Estimates, from a fitted model

# ML-estimated mean atomic volume [Å³]; ML-estimated coefficient of thermal conductivity [W/(m K)]
La3Mg4 30 6.8
KSr4Ta3O12 14.3 1.83
S3ClO2 21 2.21
CF2LuNaO3 11.6 2.14
LaTlNi 23 6.8
Cs2CaH2S2O9 15.4 0.98
cubic Rb2KBiCl6 [Fm-3m] 33 0.52
CrH6C2N5F4 10.2 1.68
EuAu 27 14.9
tetragonal Ba2Fe2O6Sr [I4/mmm] 15.2 2.70
K0.4Cs0.6BiF4 17.9 0.64
Ca2ZnSbAs 26 1.42
monoclinic Mn2Sb2H2CaO10 [C2/m] 10.5 2.46
Zr3Mn2Ga6Sn6Ir2 18.6 6.0
monoclinic SrTl4 [C2/m] 29 18.8
HoAs2 21 6.6
La4Ca3Ba2SnTe12 35 0.59
ordered Er3In0.5Al3.5RhGe2 19.4 13.3
BaNaSmSi3O9 14.1 1.38
RbMoF6 17.6 1.33
Ga9Pd13 14.6 23.8
CuC5O2Br3H5Cl 15.1 1.58
orthorhombic Tb2SbO [Cmcm] 22 7.6
Ba3AlPSe7 29 0.65
TiMn4 13.0 9.1
Br6DyNaRb2 35 0.59
NdScWO6 12.9 3.02
Tl2CrSnS4 24 0.69
K2V4Mg3O12F4 13.7 2.20
Nd2SeO6 13.7 3.05
Sr4Si2BH11AuCl 14.0 1.30
TbPH5CO7 10.5 1.37